Rough figures, taken from calculations and perturbed at random

According to approximate r2SCAN, interstitial Na atoms, q = +1 in SiC (P63mc) (4H) has a migration enthalpy (within the (0 0 1) plane) of 2.32 eV.
At the approximate r2SCAN level, Sn(i) with charge +2 in GaP (F-43m) (zinc-blende) shows a migration barrier (in all three dimensions) of 1.64 eV.
According to approximate r2SCAN, H_i in charge state -1 in ZrSiO4 (zircon-type) has a migration enthalpy (in all three dimensions) of 0.39 eV.
According to approximate r2SCAN, Pd interstitial in charge state +2 in rutile SnO2 has a hopping barrier for long-range diffusion (along [0 0 1]) of 0.87 eV.
At the approximate HSE06 level, the Ti interstitial in charge state +4 in polar orthorhombic HfO2 shows a migration barrier (along [0 0 1]) of 2.95 eV.
According to approximate r2SCAN, diffusing Cr interstitials carrying total charge +1 in zinc-blende ZnSe (unpaired electrons: 5) has a kinetic barrier to long-range diffusion (in all three dimensions) of 0.74 eV.
According to approximate HSE06, Li in interstitial configuration carrying total charge +1 in AlAs (zinc-blende) has a migration barrier (in all three dimensions) of 1.08 eV.
At the approximate r2SCAN level, Na_i [+1] in bixbyite Sc2O3 shows an activation energy for migration (in all three dimensions) of 1.43 eV.
At the approximate r2SCAN level, In migration by the vacancy mechanism in Ti (P63/mmc) (hcp, on Ti's site, paired with a vacancy of Ti) shows a kinetic barrier to long-range diffusion (within the (0 0 1) plane) of 0.45 eV.
According to approximate HSE06, interstitially diffusing Na carrying total charge +1 in YF3 (Pnma) (orthorhombic) has a rate-limiting migration barrier (along [0 1 0]) of 1.28 eV.
According to approximate r2SCAN, the interstitial Br atom carrying total charge +1 in AlN (P63mc) (wurtzite) (remark: In r2SCAN another form that isn't compact lies up to 0.2 eV below the one that the barrier counts from) has a diffusion barrier (in all three dimensions) of 1.39 eV.
At the approximate HSE06 level, Cl on O moving with a neighbouring V_O carrying total charge +3 in LiTaO3 (R3c) (rhombohedral) (remark: The guest and the vacancy have formal charges of one sign, so they may repel, and be kept together only by the definition) shows a rate-limiting migration barrier (within the (0 0 1) plane) of 1.91 eV.